crystal & symmetry & system & functional & remark & result \\
\hline
ErLaO6RuSr(110) slab & C2/c & - & ML-r2SCAN & - & surface energy 1.4 J m⁻² \\
AgCoTeO6 & Cc & - & ML-r2SCAN+U & - & CBM effective mass 3 mₑ \\
a-Si0.62Al0.38O0.868N0.628 & - & - & ML-r2SCAN+rVV10 & a learned potential made the glass & mass density (ρ) 2.9 g/cm3 \\
Co2Si2TaV & Pmn2_1 & - & ML-r2SCAN & - & bulk modulus B 228 GPa \\
Sc & P6/mmm & dilute Cu solute & ML-r2SCAN & - & E_sol relative to the pure solute element 0.1 eV \\
orthorhombic Ba2ZnAs2(110) on a cubic Si(111) substrate & - & - & ML-r2SCAN+rVV10 with HSE06 band edges & - & valence band step from the substrate to the film 0.2 eV \\
amorphous Si41Sr22Al19Ta18 oxide & - & - & an ML model of a learned potential & - & mass density (ρ) 4.0 g/cm3 \\
Pb(111) deposited on In2O3(11−20) (corundum type) & - & - & ML-r2SCAN+rVV10 with HSE06 band edges & - & n-type barrier height -0.6 eV \\